Please note that all values here are machine-learned estimates of the indicated method's results, not actual calculations or measurements. Some random noise has been added.

Estimated interface segregation energy for Cu at an interstitial site at the Si(110) face beneath a layer of Ru (hcp) (remark: an idealized interface) (ML-estimated r2SCAN): -1.31 eV.
[ML-estimated r2SCAN] The interfacial dopant segregation energy for interstitial vanadium at the interface of Nb3In on Si(111) (remark: an idealized interface) is -2.52 eV.
The ML-estimated r2SCAN dopant segregation energy (best interface site relative to the semiconductor interior, negative if the interface is preferred) for the Er/SiGe(001) heterointerface hosting interstitial Mo (remark: an idealized interface) is -1.9 eV.
If you need the bulk-to-interface segregation energy for B on a host lattice site at the Al/Ge(001) interface (remark: an idealized interface), ML-estimated r2SCAN gives about 0.0 eV.
We consider substitutional Se at the boundary between Si(001) and a film of Hf3Si2 (U3Si2 type) (remark: an idealized interface), for which the ML-estimated r2SCAN segregation energy per atom (most stable interface position minus a position inside the semiconductor) is about -2.5 eV.
